Machine-learning estimates, not calculations

Compound & Theory & Interfacial work of separation [J/m2] \\
\hline
film of hexagonal tantalum diboride (10$\bar{1}$1) on cubic VTc(100) & ML-predicted r2SCAN+rVV10 & 4.96 \\
film of orthorhombic chromium monoboride (010) on cubic iridium(111) & ML-predicted r2SCAN+rVV10 & 5.64 \\
film of tetragonal zinc silicon arsenide (100) on tetragonal thulium oxyiodide (001) & ML-predicted r2SCAN+rVV10 & 0.21 \\
film of orthorhombic zirconium disilicide (021) on cubic ScPd$_3$(110) & ML-predicted r2SCAN+rVV10 & 3.69 \\